However they are worded, all statements below give machine-learned estimates of the named method's results, not calculations or measurements. Some random noise has been added.

With exchange and correlation described by ML-HSE06, the attachment energy (one extra neutral interstitial joining a neutral cluster, positive if bound) for a complex of one vacancy and four In on adjoining lattice sites in Si after capturing one Nb atom in an interstitial position is 0.7 eV.
The entry for Co on Ge's site next to Nb on Ge's site in diamond-cubic Ge (Fd-3m) records the ML-HSE06 binding energy (positive if they attract) (between neutral defects) as 1.8 eV.
System: a defect pair of boron substituting for silicon and iron substituting for germanium (B_Si–Fe_Ge) in zinc-blende SiGe (F-43m, an ordered alloy); functional: ML-HSE06; complex binding energy (neutral defects, energy released on pairing): about 0.5 eV.
We consider the vacancy-centred B3SnV cluster in silicon (remark: all defects neutral), for which the ML-HSE06 total binding energy is 3.0 eV.
In this work, the pairing energy (neutral pair from neutral constituents, positive if bound) for Cu on Ge's site next to interstitial Mn in zinc-blende SiGe (F-43m, an ordered alloy) at the ML-HSE06 level is about 2.0 eV.
What does ML-HSE06 give for the binding energy E_b (positive = bound) for neutral pair from neutral constituents of the H_Ge–O_i complex in diamond-cubic germanium? 1.40 eV.
Based on ML-HSE06, the binding energy (neutral pair from neutral constituents, energy released on pairing) for the vacancy–Hf complex (VSi–HfSi) in diamond cubic Si (Fd3̄m, cubic) is estimated at about 3.2 eV.
Question: For the Bi4V complex in silicon-I after capturing a single Li interstitial (remark: all defects neutral), what is the stepwise interstitial binding energy in ML-HSE06? Answer: about 0.7 eV.
Using ML-HSE06, we find that the E$_{bind}$ (energy cost of separating the pair) for neutral defects for the $\mathrm{O_{i}}$–$\mathrm{B_{Si}}$ pair in zinc-blende SiGe (an ordered alloy) is 0.3 eV.
For a complex of an interstitial manganese atom and silver at the germanium position in zinc-blende SiGe (ordered alloy), the binding energy Eb (> 0 is attractive) for neutral defects expected from ML-HSE06 is about 1.8 eV.
Using ML-HSE06, we find that the binding energy of the complex for neutral defects (energy released on pairing) for a defect pair of a nitrogen interstitial defect and a hydrogen-on-germanium substitution in zinc-blende SiGe (ordered arrangement of the alloy atoms) is 3.4 eV.
ML-HSE06 | a vacancy decorated with two P and one C on adjacent substitutional sites in diamond cubic silicon (Fd3̄m) (remark: all defects neutral) | total binding energy | 3.48 eV
ML-HSE06 | the BIn3V cluster in Si-I | overall cluster binding energy (all species neutral, positive when more stable than the fully separated parts) | 5.5 eV
The ML-HSE06 result for the neutral-interstitial binding energy of the F_i defect trapped by a vacant site bordered by three As in substitutional positions in diamond-cubic Ge (Fd-3m) is 1.57 eV.
ML-HSE06 predicts the trap binding energy (last interstitial only, all species neutral, positive if trapped) for a vacancy decorated with one Al on adjacent substitutional sites in diamond-cubic germanium (Fd-3m) with one B atom in an interstitial position attached to be about 5.1 eV.
In ML-HSE06, the E_bind for neutral defects (energy released on pairing) associated with the N–F complex (N_Ge–F_i) in zinc-blende Si0.5Ge0.5 (#216, alloy in an ordered configuration) is about 2.9 eV.
